These calculated values have been blurred a little, so none is exact

Nitrogen hopping via vacancies in SiC (F-43m) (3C, on C's site, paired with a vacancy of C, charge +1) was studied in approximate r2SCAN, where its diffusion barrier (in all three dimensions) equals 4.08 eV.